Q: What does ML-r2SCAN+rVV10 give for C8H8HgN4S2 (Fdd2)?
A: The electron band mass is 2.8 m0.

Task: estimate the ML-DFT-r2SCAN result for hexagonal LiCaAsO$_4$ (No. 169).
Answer: electron band mass 0.54 m0

Q: What does ML-r2SCAN+rVV10 give for RbLiNpS3 (Cmcm)?
A: The electron band mass is 5.9 m0.

Q: What does ML-DFT-r2SCAN give for K4CdGa12Sb6P4 (I-43m)?
A: The electron band mass is 0.141 m0.

Task: estimate the ML-DFT-r2SCAN result for monoclinic IrBiAs (No. 14).
Answer: electron band mass 0.35 m0

Task: estimate the ML-DFT-r2SCAN result for orthorhombic Fr$_3$AuH$_4$ (No. 59).
Answer: electron band mass 0.51 m0

Task: estimate the ML-r2SCAN+rVV10 result for tetragonal BaSe4SnTl2 (I-42m).
Answer: electron band mass 0.51 m0

Task: estimate the ML-DFT-r2SCAN result for trigonal AcPdTeO$_6$ (No. 163).
Answer: electron band mass 5.8 m0